However they are worded, all statements below give machine-learned estimates of the named method's results, not calculations or measurements. Some random noise has been added.

We consider the Au_i defect at the buried interface of a-La0.6Sc0.4O1.5-covered SiGe(100) (remark: an idealized interface; a learned potential made the glass), for which the ML-predicted DFT (r2SCAN) segregation energy (negative when the best interface site is more stable than a site inside the semiconductor) is -1.1 eV.
At the ML-predicted hybrid DFT (HSE06) level, the pair binding energy (neutral defects, positive = bound) for the sodium–fluorine complex (Na(Si)–F(Ge)) in zinc blende Si0.5Ge0.5 (F-43m, atomically ordered alloy) is 3.90 eV.
Q: What is the ML-predicted DFT (r2SCAN) film-substrate work of separation (including relaxation, with the impurity remaining on the surface where it is more stable) for an overlayer of RuAl(110) on Mg-ended KMgF3(001) (cubic perovskite type) with S impurities at 1.3e15 cm⁻² at the buried interface (remark: not checked against measurements)? A: about 0.10 J m-2.
Applied to Zn on the Ge sublattice in the interfacial region of Cr3Ge/Ge(111) (remark: an idealized interface), ML-predicted DFT (r2SCAN) gives the segregation energy per dopant atom as -0.7 eV.
The pairing energy (neutral pair from neutral constituents, energy released on pairing) obtained with ML-predicted hybrid DFT (HSE06) for a nearest-neighbor H_O–Au_Be pair in bromellite (BeO) is 4.2 eV.
For the best-site segregation energy of interstitial Ag located at the Ge(100)/AuCu boundary (remark: an idealized interface), ML-predicted DFT (r2SCAN) yields -1.4 eV.
Entry for an interface holding S at a dose of 1.1e15 cm^-2 between Cr(110) and TiO2(100) (rutile structure) (remark: not checked against measurements): ML-predicted DFT (r2SCAN) relaxed adhesion energy (work per area to split the interface, minimized over which surface keeps the impurity) = about 0.10 J m-2.
Within ML-predicted hybrid DFT (HSE06), the cluster binding energy (isolated neutral vacancy and dopants minus the neutral cluster) for a single Se3PV defect in Ge comes to 7.6 eV.
Applied to the nearest-neighbour pair of one Sb atom in place of a host S atom and an adsorbed Au atom in 1L WS2 (remark: all defects neutral), ML-predicted hybrid DFT (HSE06) gives the pair binding energy as about 0.66 eV.
For Cu(001) on MgF2(110) (rutile type) with O at a coverage of 1/2 ML trapped beneath the film (remark: this method failed a lab check: a work of adhesion's change between two substrates), the work of separation after relaxation expected from ML-predicted r2SCAN+rVV10 is 0.9 J m-2.
The table lists the ML-predicted DFT (r2SCAN) segregation energy for In substituting for Ge at the junction of ZrSi and Ge(111) (remark: an idealized interface) as -1.03 eV.
The predicted E<sub>b</sub> (> 0 is attractive) for neutral defects for Cd on Ge's site next to interstitial N in zinc-blende SiGe (F-43m, an ordered alloy), using ML-predicted hybrid DFT (HSE06), is 2.1 eV.
Applied to a defect pair of the platinum interstitial and a substitutional beryllium dopant in silicon-I, ML-predicted hybrid DFT (HSE06) gives the E_bind (neutral pair from neutral constituents, positive = bound) as 2.31 eV.
For the relaxed adhesion energy (work per area to split the interface, minimized over which surface keeps the impurity) of Ga(010)/MgF2(110) (rutile type) with Cl at a dose of 8.4e14 cm^-2 between film and substrate (remark: not checked against measurements), ML-predicted DFT (r2SCAN) yields 0.2 J m-2.
According to ML-predicted DFT (r2SCAN), the dopant segregation energy (positive if the dopant prefers the semiconductor interior to every interface site) for B on a host lattice site at the buried interface of ZrSi-covered Si(110) (remark: an idealized interface) equals -1.2 eV.
Density functional theory with ML-predicted DFT (r2SCAN) puts the interfacial segregation energy (energy at the preferred interface site, taking the semiconductor interior as zero) for the Mn_i defect at the boundary between Si(100) and a film of Pt2Ge (remark: an idealized interface) at -1.6 eV.
